Machine-learning estimates, not calculations

Formula, Functional, Remark, Work of separation [J/m²]
LaPt₂(111) on an Ir(100) substrate, surrogate r²SCAN+rVV10, -, 4.3
Fe₃Al(111) on a Pm(0001) substrate, surrogate r²SCAN+rVV10, -, 3.07
BaMg₂As₂(0001) on a GaAs(111)B substrate, surrogate r²SCAN+rVV10, -, 1.2
HoS(100) on a SiS₂(010) substrate, surrogate r²SCAN+rVV10, this method failed a lab check: work of separation, 0.66
V₃Sn(110) on a Gd₂BiO₂(101) substrate, surrogate r²SCAN+rVV10, -, 3.05
ZrGe(110) on a TiW(110) [bcc (110)] substrate, surrogate r²SCAN+rVV10, -, 3.35
Mo₂C(010) on an YH₂(110) substrate, surrogate r²SCAN+rVV10, -, 2.87
NbSe₂(0001) on a LaP(100) substrate, surrogate r²SCAN+rVV10, this method failed a lab check: work of separation, 0.89
hexagonal GaN(11-20) on a monoclinic HfZrO₄(102) [ferroelectric hafnia (210)] substrate, surrogate r²SCAN+rVV10, -, 1.58
P4/mbm YB4(100) on P63/mmc NiSb(10-10), surrogate r²SCAN+rVV10, -, 1.87
Al(111)/Ga-terminated Ti₂GaC(0001) (211 MAX type), surrogate r²SCAN+rVV10, "this method has passed no lab check, and failed one on pairs that react", 2.12
CrSb(10-10) on a K₂SnCl₆(110) substrate, surrogate r²SCAN+rVV10, this method failed a lab check: work of separation, 0.66
TbMg(100) on a LuIr₂(110) substrate, surrogate r²SCAN+rVV10, -, 3.9
MoP₂(010) on a ZrB₁₂(100) substrate, surrogate r²SCAN+rVV10, -, 2.08
HfH₂(101) on a CaAgP(10-10) substrate, surrogate r²SCAN+rVV10, this method failed a lab check: work of separation, 1.84
V₆Si₅(011) on a Nb₂AlC(10-10) substrate, surrogate r²SCAN+rVV10, -, 2.66
Ta(110)/B-terminated ZrB₂(0001) (aluminium diboride type), surrogate r²SCAN+rVV10, "this method has passed no lab check, and failed one on pairs that react", 7.47
AlB₂(0001) on a cubic ZnS(110) substrate, surrogate r²SCAN+rVV10, this method failed a lab check: work of separation, 0.62
MoSi₂(101) on a NbB(010) substrate, surrogate r²SCAN+rVV10, -, 4.36
TiSe(10-10) on a Pt₂Ge(10-11) substrate, surrogate r²SCAN+rVV10, -, 2.08
Na₂O(111) on a hexagonal ZnS(0001)B substrate, surrogate r²SCAN+rVV10, -, 0.38
Ti₅Si₄(001) on a TlInS₂(0001) substrate, surrogate r²SCAN+rVV10, this method failed a lab check: work of separation, 1.06
P21/c Ca3WO6(10-1) on Pnma Sb2Se3(100), surrogate r²SCAN+rVV10, -, 0.45
Ti₉Se₂(010) on a TiAl₃(001) substrate, surrogate r²SCAN+rVV10, -, 2.7